Learned estimates of DFT results for real and hypothetical materials (not calculations)

Task: estimate the ML-r2SCAN+rVV10 result for hexagonal AuSn(0001) on a hexagonal CaAgP(10-10) substrate (remark: this method failed a lab check).
Answer: work of separation 1.87 J/m²